Estimates for ideal, clean interfaces

ML-estimated r2SCAN+rVV10 predicts that ZrB2(11-20) [P6/mmm] on top of NiB(110) [Cmcm] has a work of separation W_sep of 4.12 J m⁻².